Surrogate-model predictions for real and hypothetical materials (not first-principles results)

[ML-r²SCAN] monoclinic intermetallic Y₂NiInSn₅ [P2₁, No. 4]: plasma energy = 3.3 eV
[ML-r²SCAN] tetragonal intermetallic Ca₅Cu₂Cd [I4/mcm, No. 140]: plasma energy = 3.1 eV